Estimated by a model fitted to DFT

P6_3/mmc AuSn(10-11) on an I4/mmm In(110) substrate by ML-estimated r2SCAN+rVV10 → W_sep 1.39 J m-2
Pm-3m TlCl(100) on a P4/nmm LaCuOS(001) substrate by ML-estimated r2SCAN+rVV10 → W_sep 0.81 J m-2
P4_2/mnm TiO2(110) on a P-4m2 CdZnTe2(100) [zincblende (110)] substrate by ML-estimated r2SCAN+rVV10 → W_sep 0.57 J m-2
Fm-3m Th(110) on a Pnma PtGe(001) substrate by ML-estimated r2SCAN+rVV10 → W_sep 3.53 J m-2
Fdd2 Sr3P4(100) on a R-3m RbHoO2(0001) substrate by ML-estimated r2SCAN+rVV10 → W_sep 0.29 J m-2
P63mc GaN(10-10) on Fm-3m Be2C(111) by ML-estimated r2SCAN+rVV10 → W_sep 2.73 J m-2
Pm-3m LaMg(110) on a R-3m KErTe2(10-14) substrate by ML-estimated r2SCAN+rVV10 (remark: this method failed a lab check: work of separation) → W_sep 1.01 J m-2
Pm-3m YbIn(111) on a R-3m Bi(0001) substrate by ML-estimated r2SCAN+rVV10 → W_sep 1.11 J m-2
P4_2/mnm RuO2(100) on an I4/mmm La2O2Te(103) substrate by ML-estimated r2SCAN+rVV10 (remark: this method failed a lab check: work of separation) → W_sep 1.48 J m-2
Pm-3m YZn(110) on R-3c AlF3(10-14) by ML-estimated r2SCAN+rVV10 (remark: this method failed a lab check: work of separation) → W_sep 1.69 J m-2
P-3m1 Ta2C(0001) on a F-43m InP(111)B substrate by ML-estimated r2SCAN+rVV10 (remark: this method failed a lab check: work of separation) → W_sep 3.64 J m-2
Pnnm In4Te3(010) on an I-42m Cu2CdGeTe4(001) substrate by ML-estimated r2SCAN+rVV10 → W_sep 0.35 J m-2